Estimated by a model fitted to DFT

L10 MnPt(110) grown on tetragonal AlGaAs$_2$(100) [zincblende (110)] by surrogate r2SCAN+rVV10 (remark: this method failed a lab check: work of separation) → work of separation 2.21 J/m²
R32 Ni3Se2(10-11) on Pm-3m SrMg(100) by surrogate r2SCAN+rVV10 → work of separation 2.53 J/m²
orthorhombic PbBr$_2$(001) grown on rhombohedral GaF$_3$(01$\bar{1}$2) by surrogate r2SCAN+rVV10 → work of separation 0.29 J/m²
trigonal NiTe$_2$(0001) grown on rock-salt LiF(100) by surrogate r2SCAN+rVV10 (remark: this method failed a lab check: work of separation) → work of separation 0.24 J/m²
Pm-3m CsPbBr3(100) on P3121 BaZnO2(01-12) by surrogate r2SCAN+rVV10 → work of separation 1.01 J/m²
Fm-3m ScSb(100) on Pnma CoB(110) by surrogate r2SCAN+rVV10 → work of separation 2.26 J/m²
trigonal MgAl$_2$C$_2$(0001) grown on tetragonal YPO$_4$(100) by surrogate r2SCAN+rVV10 → work of separation 1.19 J/m²
ZnSnP2(110)/Cs2PtCl6(110) by surrogate r2SCAN+rVV10 → work of separation 0.27 J/m²